Within ML-r2SCAN meta-GGA, In₃Nb₈Ti₄C₃N₆ (P4̄) is found to have a lightness in the CIE L*a*b* color space of 78.3.
Mo₃K₂Te₄ (Pm3̄m) was studied in ML-r2SCAN meta-GGA, where its estimated logarithmic volume derivative of the minimum direct bandgap equals 0.89 eV.
Sr4OSe3 (Pmm2) was studied in ML-r2SCAN+rVV10 shifted to the HSE06 gap, where its refractive index along the c axis at 589 nm equals 2.19.
Sn₉Al₂LuSr₆ (Imma) was studied in ML-r2SCAN meta-GGA, where its C_abs/V of a small sphere in water (700–1350 nm) equals 5.72 μm²/μm³.
amorphous Si57B16Ca15Ta12 oxide was studied in ML-r2SCAN with HSE06's shift (remark: a learned potential made the glass; this method failed a lab check), where its index of refraction at 633 nm equals 1.592.
Ba₂MgB₂O₆ (R3̄m) was studied in ML-r2SCAN meta-GGA, where its electron polaron binding energy equals 209 meV.
Within ML-r2SCAN meta-GGA, Ru7In3 (I-4) is found to have a T_vis of a 10 nm film of 11.1 %.
Zr2WB4N (I4/mmm) was studied in ML-r2SCAN meta-GGA, where its cell volume per atom equals 10.21 Å³/atom.